Output of a DFT surrogate for real and hypothetical materials (not simulated directly).

[ML-r2SCAN+rVV10] CoGe2Ho [Cmcm]: formation energy = -0.63 eV per atom
[ML-r2SCAN with HSE06's shift] melt-quenched amorphous Ta-Al-Zr-O (cation ratio Ta:Al:Zr = 45:32:23) (remark: a learned potential made the glass; this method failed a lab check): estimated Tauc gap = 4.88 eV
[ML-r2SCAN, quasi-harmonic to first order] InNbPd4 [P2_1/m]: mean linear thermal expansion at 300 K by r2SCAN = 12.3 10⁻⁶/K
[ML-r2SCAN with hybrid band edges] a-LuO1.29N0.14/1L-WSe2 gate stack (remark: a learned potential made the glass; this method failed a lab check): electron barrier = 2.41 eV
[ML-r2SCAN+rVV10] cubic Si(110)/rhombohedral GeSb2Te4(0001) (remark: this method failed a lab check): work of separation = 0.78 J/m²
[ML-HSE06, on the structure from r2SCAN+U] NaNiPO4 [Pnma]: electronic permittivity = 2.85
[ML-DFT (r2SCAN)] GaPY [P-6m2] (remark: without LO-TO splitting): highest zone-center phonon = 330 cm⁻¹
[ML-DFT (r2SCAN)] Cr2S4Zn [F-43m]: electronic permittivity = 8.1
[ML-hybrid DFT (HSE06)] wurtz-stannite Ag2CdGeS4, (120) surface plane, from the bulk band edges: ionization energy = 6.10 eV
[ML-r2SCAN+rVV10 with HSE06 band edges] Pcca BiGaO3(010) on P42/mnm Bi2MgO6(101): valence offset (film less substrate) = 0.86 eV
[ML-DFT (r2SCAN)] BeO [P42/mnm], at 300 K: isotopically pure lattice thermal conductivity = 210 W/(m K)
[ML-r2SCAN+U+rVV10] Cl6CsInV [P-31c]: electron effective mass = 1.19 electron masses